At the ML-r2SCAN+rVV10 with HSE06 band edges level, Pnnm NiSb2(010) on Pm-3m Na3OCl(100) (remark: this method failed a lab check) shows a Φ_Bn of 0.95 eV.
At the ML-r2SCAN+rVV10 with HSE06 band edges level, R-3m Bi4Se3(0001) on P4/nmm Ba2OTe(001) (remark: this method failed a lab check) shows a Φ_Bn of 1.86 eV.
At the ML-r2SCAN+rVV10 with HSE06 band edges level, P-6m2 NbN(10-11) on I-42d CdSiAs2(110) (remark: this method failed a lab check) shows a Φ_Bn of 0.80 eV.
At the ML-r2SCAN+rVV10 with HSE06 band edges level, an orthorhombic Cu₂GeTe₃(010) contact on wurtz-stannite AgCd₂GaS₄(010), fit 3 (remark: this method failed a lab check) shows a Φ_Bn of 0.80 eV.